At the ML-r2SCAN level, the Al5 Pd6 Si1 (100) surface (#12) shows a workfunction of 4.69 eV.
At the ML-r2SCAN level, the Ni2 Si1 Ta1 (001) surface (#63) shows a workfunction of 4.61 eV.
According to ML-r2SCAN, the Hf1 Mg2 (111) surface (#221) has a workfunction of 3.91 eV.
At the ML-r2SCAN level, the La1 Sb2 V3 (130) surface (#65) shows a workfunction of 3.67 eV.
According to ML-r2SCAN, the Al1 As3 Th1 (011) surface (#57) has a workfunction of 4.40 eV.
According to ML-PBEsol, the As1 Cu1 Li1 (110) surface (#216) has a workfunction of 4.37 eV.
At the ML-r2SCAN level, the N6 Sm1 Ti4 (001) surface (#12) shows a workfunction of 2.32 eV.
According to ML-r2SCAN, the Fe2 Ge3 S1 (131) surface (#65) has a workfunction of 4.54 eV.